Machine-learning estimates, not calculations

According to ML-predicted r2SCAN+rVV10, Ni(111) on ScPO4(100) (zircon structure) (remark: this method failed a lab check: a work of adhesion's change between two substrates) has a work of separation of 0.85 J/m². According to ML-predicted r2SCAN+rVV10, I4/mcm Mo2B(101) on C2/m NbTe2(10-1) has a work of separation of 1.92 J/m². According to ML-predicted r2SCAN+rVV10, a film of orthorhombic niobium monoboride (010) on cubic zinc sulfide (110) (remark: this method failed a lab check: work of separation) has a work of separation of 2.38 J/m². At the ML-predicted r2SCAN+rVV10 level, a film of hexagonal Ta3AlC2(0001) on cubic barium telluride (100) (remark: this method failed a lab check: work of separation) shows a work of separation of 1.3 J/m². At the ML-predicted r2SCAN+rVV10 level, a film of cubic thorium mononitride (100) on monoclinic tantalum oxynitride (100) (remark: this method failed a lab check: work of separation) shows a work of separation of 2.97 J/m². According to ML-predicted r2SCAN+rVV10, Pm-3m TbZn(110) on Fd-3m HfW2(110) has a work of separation of 3.58 J/m². According to ML-predicted r2SCAN+rVV10, a film of cubic germanium telluride (100) on spinel zinc chromite (100) has a work of separation of 1.22 J/m². At the ML-predicted r2SCAN+rVV10 level, a film of cubic Pd3Sn(111) on L12 trinickel silicide (100) shows a work of separation of 3.94 J/m². At the ML-predicted r2SCAN+rVV10 level, a film of cubic ZrRu(111) on L21 Co2FeAl(111) shows a work of separation of 4.27 J/m². At the ML-predicted r2SCAN+rVV10 level, a film of cubic dititanium carbide (100) on hexagonal ruthenium(10-10) shows a work of separation of 4.54 J/m². According to ML-predicted r2SCAN+rVV10, a film of cubic yttrium hexaboride (110) on CrB-type nickel monoboride (110) has a work of separation of 4.04 J/m². At the ML-predicted r2SCAN+rVV10 level, a film of cubic hafnium nitride (100) on rock-salt indium monotelluride (111) shows a work of separation of 1.43 J/m². According to ML-predicted r2SCAN+rVV10, a film of CsCl-type PrHg(100) on rhombohedral B13C2(01-12) has a work of separation of 3.96 J/m². At the ML-predicted r2SCAN+rVV10 level, a film of rhombohedral PdCoO2(01-15) on rhombohedral Zr3O(0001) shows a work of separation of 4.79 J/m². At the ML-predicted r2SCAN+rVV10 level, iridium(001) on Ti-terminated titanium silicon carbide (0001) (remark: this method has passed no lab check, and failed one on pairs that react) shows a work of separation of 6.81 J/m². According to ML-predicted r2SCAN+rVV10, a film of spinel magnesium scandium sulfide (110) on tetragonal zinc germanium phosphide (110) has a work of separation of 0.75 J/m².